Estimated by a model fitted to DFT

| crystal | functional | remark | ideal work of separation [J m-2] |
|---|---|---|---|
| P63mc PbI2(0001) on Pnma YCuS2(100) | estimated r2SCAN+rVV10 | - | 0.25 |
| film of Al3Sc (111) on Mo-terminated trimolybdenum silicide (001) | estimated r2SCAN+rVV10 | this method has passed no lab check, and failed one on pairs that react | 3.1 |
| Cmcm YSi(010) on Cmcm ZrSi2(021) | estimated r2SCAN+rVV10 | - | 2.13 |
| P63/mmc osmium (0001)/I-42d copper indium diselenide (110) interface | estimated r2SCAN+rVV10 | this method failed a lab check: work of separation | 1.97 |
| P63/mmc magnesium (10-11)/Fm-3m lead (111) interface | estimated r2SCAN+rVV10 | - | 1.22 |
| P42/mnm ruthenium dioxide (110)/R-3m LaCuO2 (01-12) interface | estimated r2SCAN+rVV10 | this method failed a lab check: work of separation | 1.86 |
| Im-3m molybdenum (110)/Pmn21 Cu2MgSiSe4 (010) interface | estimated r2SCAN+rVV10 | this method failed a lab check: work of separation | 1.84 |
| Cmcm hafnium disilicide (010)/Fm-3m potassium iodide (110) interface | estimated r2SCAN+rVV10 | this method failed a lab check: work of separation | 0.29 |